Rough figures, taken from calculations and perturbed at random.

For a system consisting of a hexagonal WN(0001)/hexagonal Sr(0001) junction, the approximate r2SCAN+rVV10 work of separation per unit area is 3.66 J/m2.
Question: For Ag migration by the interstitial mechanism in SiO2 (P3221, α-quartz, charge +1), what is the energy barrier for migration along [0 0 1] in approximate HSE? Answer: 0.0 eV.
The valence-band offset (film minus the substrate) obtained with approximate r2SCAN+rVV10 with HSE06 band edges for orthorhombic Sb2Se3(100)/orthorhombic Sr2Nb2O7(010) is 2.32 eV.
Estimated valence-band offset (film minus the substrate) for monoclinic PbTi3O7(001)/tetragonal CaMoO4(112) (approximate r2SCAN+rVV10 with HSE06 band edges): 1.52 eV.
